# Values estimated by a neural network for known or invented materials (not calculations)

La$_2$MnBi$_4$ (space group #115); ML-r²SCAN+rVV10; E$_{coh}$ per atom 3.88 eV/atom
V$_2$Mn$_{21}$C$_6$ (space group #1); ML-r²SCAN+rVV10; E$_{coh}$ per atom 4.44 eV/atom
In$_2$PtNbO$_6$ (space group #44); ML-DFT (r2SCAN); E$_{coh}$ per atom 5.23 eV/atom
C$_9$H$_8$ClThS$_3$ (space group #2); ML-r²SCAN+rVV10; E$_{coh}$ per atom 5.10 eV/atom
Y$_{12}$FeNiS$_{10}$ (space group #5); ML-DFT (r2SCAN); E$_{coh}$ per atom 5.58 eV/atom
RaZnPF (space group #129); ML-DFT (r2SCAN); E$_{coh}$ per atom 3.86 eV/atom
ordered SiTe$_{0.25}$Se$_{1.75}$ (space group #201); ML-DFT (r2SCAN); E$_{coh}$ per atom 3.65 eV/atom
HgIn2O4 (space group Fd-3m); ML-r²SCAN+rVV10; E$_{coh}$ per atom 3.92 eV/atom
CaScZn$_{10}$ (space group #47); ML-DFT (r2SCAN); E$_{coh}$ per atom 1.97 eV/atom
Zr$_6$O$_{16}$Si$_7$ (space group #58); ML-DFT (r2SCAN); E$_{coh}$ per atom 6.73 eV/atom
SiB$_2$P$_4$ (space group #82); ML-r²SCAN+rVV10; E$_{coh}$ per atom 4.72 eV/atom
TcAu$_2$Cd$_5$ (space group #2); ML-DFT (r2SCAN); E$_{coh}$ per atom 2.34 eV/atom
Ra$_3$In$_2$Bi$_4$ (space group #12); ML-r²SCAN+rVV10; E$_{coh}$ per atom 3.05 eV/atom
Zr$_6$As$_2$PTe$_3$ (space group #12); ML-r²SCAN+rVV10; E$_{coh}$ per atom 5.69 eV/atom
Sr$_3$Li$_4$La$_6$O$_7$F$_{14}$ (space group #2); ML-DFT (r2SCAN); E$_{coh}$ per atom 5.84 eV/atom
Ti$_{14}$ZnGe (space group #38); ML-DFT (r2SCAN); E$_{coh}$ per atom 4.54 eV/atom